# Surrogate-model predictions

Task: estimate the ML-r2SCAN meta-GGA result for TiAs2O6 [P-31m].
Answer: formation energy -1.81 eV per atom

Q: What does ML-r2SCAN+D4 give for Nd(NH2SO3)3·2H2O [P-1]?
A: The bulk modulus is 30.4 GPa.

Q: What does ML-r2SCAN+rVV10 give for Al4As2Se3 [Cmc21]?
A: The predicted band gap is 2.11 eV.

Q: What does ML-HSE06 hybrid DFT give for the (001) facet of scandium tin fluoride ScSnF7 [P21/c] (from the bulk band edges)?
A: The ionization potential is 12.06 eV.

Task: estimate the ML-r2SCAN meta-GGA result for the (10-12) facet of Mg3SiPN5 [P63mc].
Answer: ionization potential 3.87 eV

Task: estimate the ML-r2SCAN+U result for SrCoO(AsO4) [P212121].
Answer: mean electron effective mass 2.72 electron masses

Q: What does ML-r2SCAN meta-GGA give for the (010) facet of lanthanum promethium fluoride LaPmF6 [Cm] (from the bulk band edges) (remark: 4f levels left out)?
A: The ionization potential is 9.06 eV.

Q: What does ML-r2SCAN with HSE06 band edges give for the point defect N_i in elemental silicon [Fd-3m] (remark: further charges may be stable)?
A: The transition level above valence band (+1/0) is 0.35 eV.

Q: What does ML-HSE06 with spin–orbit coupling give for the Ge0.4375Si0.5625/Si0.875Ge0.0625Sn0.0625 heterojunction (substrate: Si0.5Ge0.5(110)) (remark: this method failed a lab check)?
A: The electron barrier from the first layer into the second is -0.17 eV.

Task: estimate the ML-r2SCAN+rVV10 result for amorphous Sc-doped B2O3 (10 cation % Sc) (remark: a learned potential made the glass).
Answer: formation energy -2.69 eV/atom

Task: estimate the ML-HSE06 with spin–orbit coupling result for the Ga0.25Al0.75Sb/In0.25Ga0.75As0.5625Sb0.4375 heterojunction (substrate: GaAs0.1875Sb0.8125(001)) (remark: this method failed a lab check).
Answer: electron barrier from the first layer into the second -0.85 eV

Task: estimate the ML-r2SCAN+rVV10 result for BeCu2GeTe4 [I-42m].
Answer: formation energy -0.18 eV per atom